* tetragonal GaZrY (P4/nmm): ML-r2SCAN electron-phonon resistivity at 300 K 65 μΩ·cm
* Hg0.5Cd0.5S/Si0.3125Ge0.6875 on InP(001): ML-HSE06+SOC (remark: this method failed a lab check) CBM of the second layer relative to the first layer 0.58 eV
* amorphous 85SiO2·15MgO: ML-r2SCAN with HSE06's shift (remark: a learned potential made the glass; this method failed a lab check) predicted optical band gap (Tauc) 6.89 eV
* rhombohedral Pt3Bi2S6 (R3): ML-r2SCAN static dielectric constant 24.0
* monoclinic Co5AgS8 (C2/m): ML-r2SCAN electron effective mass m* 1.48 m_0
* amorphous 50.4Bi2O3·28.6PbO·21.1TiO2: ML-r2SCAN with HSE06's shift (remark: a learned potential made the glass; this method failed a lab check) predicted optical band gap (Tauc) 3.08 eV
* orthorhombic ScLa2H3O3 (Imm2): ML-r2SCAN E_form -2.42 eV atom⁻¹
* rhombohedral Ir3OsY2 (R-3m), Ir–Os exchange defect, charge: 0: ML-r2SCAN antisite pair formation energy (nearby sites) 0.24 eV